Surrogate-model predictions

crystal; space group; case; functional; remark; result
3C-SiC; F-43m; complex of substitutional Mo on the Si sublattice and a Si vacancy; ML-HSE06; -; binding energy (positive if they attract) (between neutral defects) 1.62 eV
TiO2; I41/amd; -1 state of interstitial F, anatase; ML-estimated HSE06; -; hopping barrier for long-range diffusion 0.57 eV
α-Al2O3; -; interstitial Cl as a nearest neighbour of Cu on the Al sublattice; ML-HSE06; -; binding energy of the -3 complex 0.07 eV
monoclinic HfO2; -; substitutional Hf on the O sublattice next to Y at a Hf site; ML-estimated HSE06; -; complex binding energy for total charge -3 -0.11 eV
zinc-blende ZnTe; -; Pd interstitial carrying total charge +1; ML-HSE06; -; migration barrier 0.31 eV
litharge-type SnO; -; nearest-neighbour pair of substitutional Ga on the Sn site and an extra C atom between lattice sites; estimated HSE06; -; Fermi-level-dependent binding energy at the conduction band's bottom 0.94 eV
tetragonal SrTiO3; -; 1NN complex of the Sc_Sr substitutional defect with a single Cd atom replacing Ti; ML-estimated HSE06; -; binding energy (positive if they attract) (Cd_Ti(-2) + Sc_Sr(+1) → Cd_Ti–Sc_Sr(-1)) 0.15 eV
beta-Si3N4; -; 1NN complex of the Zr-on-Si substitution with Sn on the Si sublattice; estimated HSE06; shallow levels aren't counted; position of the +1/0 level above the VBM 0 eV
fluorite CaF2; -; As(F) diffusing via V(F) [+1]; ML-estimated r2SCAN; -; rate-limiting migration barrier 1.9 eV
diamond cubic Si; -; interstitial Be next to interstitial N; ML-estimated HSE06; -; binding energy (positive if they attract) (Be_i(0) + N_i(-1) → Be_i–N_i(-1)) 1.68 eV
InGaZnO4; P2/m; Sc_int [+3], ordered crystalline; ML-estimated r2SCAN; -; diffusion barrier 1.21 eV
HfZrO4; Pc; nearest-neighbor pair of Ta at a Zr site and P on the Hf site, an ordered alloy; ML-HSE06; shallow levels aren't counted; ε(-1/-2) referenced to the valence band edge 4.83 eV